Surrogate-model predictions

[estimated r²SCAN+rVV10] boron phosphate (100) (I-4) with an AgScSe2 (10-12) (P-3m1) overlayer: work per unit area to separate the interface into two free surfaces = 0.31 J/m^2
[estimated r²SCAN+rVV10] Ag(001) on CoSi(110) (FeSi structure) (remark: this method has passed no lab check, and failed one on pairs that react): reversible work per unit area to separate the interface into two free surfaces = 2.14 J/m^2
[estimated r²SCAN+rVV10] P-31c Ti3O(10-10) on Pnma Nb2C(100): work per unit area to separate the interface into two free surfaces = 4.2 J/m^2
[estimated r²SCAN+rVV10] lanthanum oxybromide (001) (P4/nmm) with a B13C2 (0001) (R-3m) overlayer (remark: this method failed a lab check: work of separation): work per unit area to separate the interface into two free surfaces = 0.37 J/m^2
[estimated r²SCAN+rVV10] molybdenum dioxide (010) (P21/c) with a titanium diselenide (0001) (P-3m1) overlayer: work per unit area to separate the interface into two free surfaces = 0.3 J/m^2
[estimated r²SCAN+rVV10] Zn(0001) on TiAl-ended Ti3AlC(001) (antiperovskite structure) (remark: this method has passed no lab check, and failed one on pairs that react): reversible work per unit area to separate the interface into two free surfaces = 2.12 J/m^2
[estimated r²SCAN+rVV10] lithium hydroxide (001) (P4/nmm) with a dicobalt silicide (100) (Pnma) overlayer (remark: this method failed a lab check: work of separation): work per unit area to separate the interface into two free surfaces = 0.9 J/m^2
[estimated r²SCAN+rVV10] bismuth selenide (0001) (R-3m) with a Ru2B3 (10-12) (P63/mmc) overlayer (remark: this method failed a lab check: work of separation): work per unit area to separate the interface into two free surfaces = 1.08 J/m^2
[estimated r²SCAN+rVV10] tantalum nitride (100) (Fm-3m) with an AuSn4 (010) (Ccce) overlayer: work per unit area to separate the interface into two free surfaces = 1.17 J/m^2
[estimated r²SCAN+rVV10] Mg(0001) on Ru-ended RuSi(111) (caesium chloride structure) (remark: this method has passed no lab check, and failed one on pairs that react): reversible work per unit area to separate the interface into two free surfaces = 2.72 J/m^2
[estimated r²SCAN+rVV10] Fdd2 Y3Ge5(010) on Pm-3m ScPd3(100): work per unit area to separate the interface into two free surfaces = 2.88 J/m^2
[estimated r²SCAN+rVV10] Fm-3m LaMg3(100) on Pmc21 AlGaN2(100) [wurtzite (11-20)] (remark: this method failed a lab check: work of separation): work per unit area to separate the interface into two free surfaces = 2.62 J/m^2